Estimated by a model fitted to DFT

{"compound": "film of orthorhombic Ni2Si(100) on hexagonal Ti(0001)", "method": "estimated r²SCAN+rVV10", "work of separation [J/m2]": 4.83}
{"compound": "film of rock-salt ThGe(100) on tetragonal CdSiAs2(101)", "method": "estimated r²SCAN+rVV10", "remark": "this method failed a lab check: work of separation", "work of separation [J/m2]": 1.03}
{"compound": "P-6m2 MoC(10-10) on F-43m CuI(110)", "method": "estimated r²SCAN+rVV10", "remark": "this method failed a lab check: work of separation", "work of separation [J/m2]": 1.12}
{"compound": "film of L12 NbRh3(100) on tetragonal BaCu2O2(001)", "method": "estimated r²SCAN+rVV10", "remark": "this method failed a lab check: work of separation", "work of separation [J/m2]": 2.66}
{"compound": "film of cubic Laves phase LuIr2(100) on hexagonal Nb3Te4(10-10)", "method": "estimated r²SCAN+rVV10", "work of separation [J/m2]": 2.62}
{"compound": "film of hexagonal C(0001) on orthorhombic TiGe2(001)", "method": "estimated r²SCAN+rVV10", "work of separation [J/m2]": 0.5}
{"compound": "Y(0001) on top of Mo2N(001)", "method": "estimated r²SCAN+rVV10", "remark": "this method has passed no lab check, and failed one on pairs that react", "work of separation [J/m2]": 3.21}
{"compound": "F-43m TiNiSn(100) on F-43m GaAs(110)", "method": "estimated r²SCAN+rVV10", "work of separation [J/m2]": 1.6}
{"compound": "film of cubic Ba3SnO(110) on orthorhombic CdP2(100)", "method": "estimated r²SCAN+rVV10", "remark": "this method failed a lab check: work of separation", "work of separation [J/m2]": 1.03}
{"compound": "film of bct Pa(110) on CsCl-type VTc(111)", "method": "estimated r²SCAN+rVV10", "work of separation [J/m2]": 5}
{"compound": "film of cubic Ba2MgWO6(110) on cubic TiNiSn(110)", "method": "estimated r²SCAN+rVV10", "work of separation [J/m2]": 1.58}
{"compound": "film of monoclinic HgCdO2(11-1) on monoclinic BiO2(11-1)", "method": "estimated r²SCAN+rVV10", "work of separation [J/m2]": 0.74}
{"compound": "Pm-3m HoHg(111) on P-3m1 Sb2Te(0001)", "method": "estimated r²SCAN+rVV10", "work of separation [J/m2]": 2.35}
{"compound": "film of cubic RhSi(100) on tetragonal WSi2(001)", "method": "estimated r²SCAN+rVV10", "work of separation [J/m2]": 3.42}
{"compound": "F-43m InAs(110) on I4/mmm Bi2O2Se(103)", "method": "estimated r²SCAN+rVV10", "work of separation [J/m2]": 0.72}
{"compound": "film of body-centered cubic V(110) on pyrochlore La2Sn2O7(100)", "method": "estimated r²SCAN+rVV10", "remark": "this method failed a lab check: work of separation", "work of separation [J/m2]": 3.71}